Estimated by a model fitted to DFT

## alpha-quartz GeO2 [P3121], Al on Ge's site next to Si on Ge's site
estimated DFT-HSE06 results
association energy for Fermi energy at the conduction band edge (energy cost of separating the pair): -0.02 eV

## beta-Ga2O3 [C2/m], vacancy of O next to interstitial Ga
estimated DFT-HSE06 results
association energy for (V_{O}-Ga_{i})^••••• from V_{O}^•• + Ga_{i}^••• (energy cost of separating the pair): -1.46 eV

## wurtzite AlN [P63mc], Ti on Al's site next to interstitial H
ML-DFT-HSE06 results
association energy for (Ti_{Al}-H_{i})′′ from Ti_{Al}′ + H_{i}′ (energy cost of separating the pair): 0.02 eV

## baddeleyite-type hafnium(IV) oxide, P–Si complex (PHf–SiHf)
ML-DFT-HSE06 results
association energy for (P_{Hf}-Si_{Hf})′′′ from P_{Hf}′ + Si_{Hf}′′ (energy cost of separating the pair): 0.48 eV

## SiGe [F-43m], S migration by the interstitial mechanism, ordered zinc-blende, charge +1
surrogate DFT-HSE06 results
migration barrier: 1.61 eV

## diamond (carbon), Co–Co complex (Co_{i}–Co_{i})
ML-estimated DFT-HSE06 results
association energy for neutral defects (energy cost of separating the pair): 1.72 eV

## indium gallium zinc oxide [P2/m], Be–Mg complex (BeGa–MgZn), alloy in an ordered configuration
ML-estimated DFT-HSE06 results
association energy for (Be_{Ga}-Mg_{Zn})′ from Be_{Ga}′ + Mg_{Zn}^× (energy cost of separating the pair): 0.04 eV

## α-quartz silicon(IV) oxide, Zn–O complex (Zn_{Si}–O_{i})
estimated DFT-HSE06 results
association energy for Fermi energy at mid-gap (energy cost of separating the pair): 0.76 eV